README: all listed values are machine-learned estimates of what the stated method would give and should not be cited as calculations or measurements. Some random noise has been added.

Evaluating the defect binding energy (pair and separate parts all uncharged, positive means bound) for a complex of the Ru_Ge substitutional defect and one S atom in an interstitial position at nearest-neighbour separation in SiGe (F-43m) with ML-HSE06 gives about 1.8 eV.
We consider an interstitial Pd atom attached to a vacancy decorated with four Sb on adjacent substitutional sites in silicon, for which the ML-HSE06 incremental binding energy (separate cluster and interstitial minus the combined complex, all neutral) is 1.4 eV.
Result for SiGe, ordered as zinc blende (the real alloy is random) containing the Au-on-Ge substitution and B occupying one Si site as nearest neighbours, ML-HSE06 level, neutral-pair binding energy (positive when the pair is more stable than its separate neutral parts): 0.2 eV.
In ML-HSE06, the association energy (energy released on pairing, with all species neutral) associated with Sb at a site normally held by Ge as a nearest neighbour of the Sb-on-Si substitution in SiGe, ordered as zinc blende (the real alloy is random) is 0.21 eV.
For the nearest-neighbour pair of an extra Cr atom between lattice sites and Ag on the Ge sublattice in SiGe, ordered as zinc blende (the real alloy is random), the binding energy (energy released when two neutral defects form a neutral pair) at the ML-HSE06 level of theory is about 1.6 eV.
At the ML-HSE06 level, the neutral binding energy (referenced to the two isolated neutral defects, positive if pairing is favoured) for the nearest-neighbour configuration of a substitutional Ti atom and the H interstitial in Si is 1.7 eV.
Note on Ge (Fd-3m) containing Co at an interstitial site and one Al atom in an interstitial position as nearest neighbours: association energy (energy released on pairing, with all species neutral) with ML-HSE06 is 1.17 eV.
Note that the ML-HSE06 overall binding energy for a single ZnB3V defect in germanium (remark: all defects neutral) is about 0.90 eV.
For an extra Al atom between lattice sites held at a vacancy whose nearest neighbours include three C in Si, the incremental binding energy (separate cluster and interstitial minus the combined complex, all neutral) expected from ML-HSE06 is 6.3 eV.
Next is the first-neighbour pair formed by one Cu atom in place of a host Ge atom and a single Ru atom replacing Si in SiGe, ordered as zinc blende (the real alloy is random), where ML-HSE06 puts the complex binding energy (sum of the two neutral formation energies minus that of the neutral pair) at 1.11 eV.
The ML-HSE06 data give the binding energy (drop in energy from two distant neutral defects to one neutral pair) for the Cr interstitial adjacent to Na occupying one Ge site in SiGe, ordered as zinc blende (the real alloy is random) as about 2.0 eV.
With the ML-HSE06 functional, the pair stabilization energy (energy saved by combining two neutral defects into a neutral complex) for the Mg_Ge substitutional defect next to a vacancy on the Ge sublattice in germanium works out to 1.84 eV.
The ML-HSE06 pair binding energy (neutral charge states, negative if unbound) for Ba substituting for Si immediately neighbouring substitutional Cd on the Ge site in SiGe is 1.7 eV.
The incremental binding energy (separate cluster and interstitial minus the combined complex, all neutral) for the defect in Si (Fd-3m) made by adding an interstitial C atom to a vacant site bordered by four Ga in substitutional positions, according to ML-HSE06, is 4.0 eV.
ML-HSE06 | Cl on the Ge sublattice next to a substitutional W atom in Ge (Fd-3m) | neutral-pair binding energy | about 2.00 eV
The ML-HSE06 prediction for the defect-pair binding energy of the nearest-neighbour pair of Ta at an interstitial site and substitutional S on the Ge site in Ge (Fd-3m) (remark: all defects neutral) is 2.05 eV.
